## Mn2ZrSe4 (P4122), N on Se's site, in the growth that favours it most
ML-r²SCAN with HSE06 band edges results
remark: further charges may be stable
formation energy with Fermi level in mid gap: 1.61 eV

## a-TaLaOxNy (Ta:La = 64:36, O:N = 73:27)
ML-r2SCAN meta-GGA results
remark: a learned potential made the glass
formation energy: -2.60 eV/atom

## amorphous As44Si18Se38
ML-r²SCAN with HSE06's shift results
remark: a learned potential made the glass; this method failed a lab check
estimated Tauc gap: 1.59 eV

## Li3H5Se4O16 (P-1)
ML-r2SCAN meta-GGA results
estimated band gap: 4.61 eV